According to ML-r2SCAN, Hg(SH)F (space group P3221) (at 300 K) has an isotopically pure lattice thermal conductivity of 1.00 W m-1 K-1.